Estimates for ideal, clean interfaces

When BAs (110) (F-43m) with a SiC2N4 (110) (Pn-3m) overlayer is calculated with ML-r²SCAN+rVV10, the work of separation W_sep is 0.73 J/m².
When CuGaSe2 (101) (I-42d) with a Pd2Si (0001) (P-62m) overlayer is calculated with ML-r²SCAN+rVV10 (remark: this method failed a lab check: work of separation), the work of separation W_sep is 1.32 J/m².
We ran ML-r²SCAN+rVV10 on I4/mcm Nb5Si3(110) on Fm-3m SnTe(110) (remark: this method failed a lab check: work of separation) and found that its work of separation W_sep is 2.5 J/m².
We ran ML-r²SCAN+rVV10 on P6/mmm NbAu2(10-10) on Fddd RuGa2(111) (remark: this method failed a lab check: work of separation) and found that its work of separation W_sep is 3.54 J/m².
We ran ML-r²SCAN+rVV10 on PdSb2 (100) (Pa-3) with a TaN (100) (Fm-3m) overlayer and found that its work of separation W_sep is 1.21 J/m².
We ran ML-r²SCAN+rVV10 on ZnS (100) (F-43m) with a CoB (210) (Pnma) overlayer (remark: this method failed a lab check: work of separation) and found that its work of separation W_sep is 1.34 J/m².
When I4/mcm Nb5Ge3(110) on P6222 NbGe2(10-11) is calculated with ML-r²SCAN+rVV10, the work of separation W_sep is 3.4 J/m².
When Al2O3 (100) (C2/m) with a FeSe2 (101) (Pnnm) overlayer is calculated with ML-r²SCAN+rVV10, the work of separation W_sep is 0.36 J/m².